README: all listed values are machine-learned estimates of what the stated method would give and should not be cited as calculations or measurements. Some random noise has been added.

The entry for a substitutional Si impurity at the O site neighboring a substitutional Cu impurity at the Ti site in tetragonal strontium titanate records the surrogate HSE06 E_bind (energy released on pairing) for neutral pair from neutral constituents as 4.73 eV.
The surrogate HSE06 binding energy (positive if they attract) (between neutral defects) for C-site S adjacent to Si-site Be in 4H-SiC is 5.3 eV.
The table lists the surrogate HSE06 complex binding energy (neutral defects, > 0 is attractive) for the (W$_{\mathrm{Ga}}$–N$_{\mathrm{i}}$) defect complex in zinc-blende gallium arsenide (F$\bar{4}$3m, cubic) as 2.6 eV.
For the E_b for neutral pair from neutral constituents (positive means attraction) for the complex formed by O-site F and O-site Sb in cuprite (dicopper oxide), the surrogate HSE06 value is 1.76 eV.
[surrogate HSE06] The binding energy (positive if they attract) (between neutral defects) for interstitial H next to interstitial Pd in Si2N2O (Cmc21) is about 1.8 eV.
With surrogate HSE06, the binding energy (positive if they attract) (between neutral defects) for Ba on Al's site next to interstitial vanadium in α-Al2O3 (R-3c) is 7.1 eV.
Surrogate HSE06 pairing energy (isolated defects minus complex) for neutral pair from neutral constituents for Ti in an interstitial position neighboring a Ru atom occupying an Al lattice site (Ti_i–Ru_Al) in AlN (aluminium nitride): about 3.2 eV.
For the B interstitial next to substitutional Mg on the Ga site in GaSb, the surrogate HSE06 E<sub>b</sub> (energy cost of separating the pair) for neutral defects is 0.9 eV.
